Rough figures, taken from calculations and perturbed at random

Compound	Symmetry	Case	Theory	Remark	Result
polar orthorhombic HfO2	-	Si on Hf's site	approximate HSE06	-	transition level above valence band (0/-1) 5.26 eV
3C-SiC	F-43m	complex of boron replacing a carbon atom and boron substituting for silicon	approximate HSE06	-	+1/0 thermodynamic level (from VBM) 0.23 eV
wurtzite AlN	P63mc	complex of substitutional Be on the Al sublattice and a V_Al vacancy	approximate HSE06	Be_Al–v_Al can rearrange into a lower defect; v_Al can rearrange into a lower defect	association energy for Be_Al(-1) + v_Al(-1) → Be_Al–v_Al(-2) 0.38 eV
α-quartz SiO2	-	B_Si-N_O complex	approximate HSE06	B_Si–N_O(+3) may not be converged; B_Si–N_O(+2) has rearranged away from the named sites; the host may rearrange around B_Si–N_O(+2); the host may rearrange around B_Si–N_O(+3)	ε(+3/+2) measured down from the conduction band edge 7.49 eV
bixbyite In2O3	-	Hf_In-Ti_In complex	approximate HSE06	-	Fermi-level-dependent binding energy at the conduction band's bottom -0.17 eV
wurtzite GaN	P63mc	In on Ga's site next to Mn on Ga's site	approximate HSE06	-	E_C − ε(+1/0) 2.51 eV
sapphire (Al2O3)	-	complex of the Cl-on-O substitution and the Al vacancy at nearest-neighbour separation	approximate HSE06	Cl_O–v_Al can rearrange into a lower defect; v_Al can rearrange into a lower defect	binding energy (positive if they attract) (Cl_O(+1) + v_Al(-2) → Cl_O–v_Al(-1)) 3.51 eV
monoclinic ZrO2	P21/c	substitutional Ca on the Zr site paired with Ca occupying one Zr site at nearest-neighbour distance	approximate HSE06	the host may rearrange around Ca_Zr–Ca_Zr(-2)	transition level above valence band (-2/-4) 2.78 eV
diamond	-	P on the C sublattice adjacent to As occupying one C site	approximate HSE06	As_C–P_C(0) has rearranged away from the named sites; the host may rearrange around As_C–P_C(0)	binding energy (positive if they attract) (As_C(0) + P_C(0) → As_C–P_C(0)) 1.5 eV
SnO2	-	Ag on interstitial sites, q = +2, rutile, unpaired electrons: 1	approximate r2SCAN	-	activation energy for migration (along [0 0 1]) 0.04 eV
beta-Ga2O3	-	S on the O site beside Li at a Ga site	approximate HSE06	Li_Ga–S_O(+6) may not be converged; Li_Ga–S_O(+4) has rearranged away from the named sites	position of the +6/+4 level above the VBM 0.42 eV
bulk hexagonal BN	-	single B atom replacing N immediately neighbouring a single Mg atom replacing B	approximate HSE06	-	+2/+1 thermodynamic level below the CBM 4.07 eV
silicon	-	Te_Si-Zn_Si pair	approximate HSE06	-	association energy for Te_Si(+2) + Zn_Si(-1) → Te_Si–Zn_Si(+1) 1.58 eV
zinc-blende CdTe	F-43m	As at a site normally held by Te as a nearest neighbour of the V_Te defect	approximate HSE06	-	binding energy (positive if they attract) (As_Te(-1) + v_Te(+2) → As_Te–v_Te(+1)) 0.45 eV
HfZrO4	Pc	nearest-neighbour configuration of one F atom in place of a host O atom and the O interstitial, an ordered alloy	approximate HSE06	the host may rearrange around F_O–O_i(+1); F_O–O_i(-1) has rearranged away from the named sites	+1/-1 ionization level above the VBM 2.28 eV